We used a machine-learned model to estimate what the named method would give for every value below; these are not calculations or measurements. Some random noise has been added.

According to ML-HSE06, the binding energy (positive if they attract) (between neutral defects) for a pair made of a boron-for-germanium substitution and a gallium-for-silicon substitution in zincblende Si0.5Ge0.5 (ordered mixed crystal) equals 0.3 eV.
For the interstitial detachment energy (cost of moving the added interstitial far from the cluster, all species neutral) of diamond cubic Si (Fd-3m) containing an interstitial copper atom attached to the B4V complex, ML-HSE06 yields 2.2 eV.
Turning to interstitial gold attached to a vacancy decorated with three Be on adjacent substitutional sites in diamond-cubic Ge (Fd-3m), the ML-HSE06 trapping energy (energy released when the neutral cluster binds one more neutral interstitial) amounts to 4.42 eV.
According to ML-HSE06, the attachment energy (one extra neutral interstitial joining a neutral cluster, positive if bound) for Si containing one nitrogen atom in an interstitial position attached to a dopant-vacancy complex of composition As4V equals -0.28 eV.
The ML-HSE06 number for the incremental interstitial binding energy of an extra scandium atom between lattice sites held at the vacancy-centred As2V cluster in diamond cubic Si (Fd-3m) (remark: all defects neutral) is about 3.0 eV.
